Estimates for ideal, clean interfaces

## CoPt (100) on a Se (101̄0) substrate
ML-estimated r²SCAN+rVV10 results
remark: this method failed a lab check: work of separation
work of separation (WoS): 2.53 J/m^2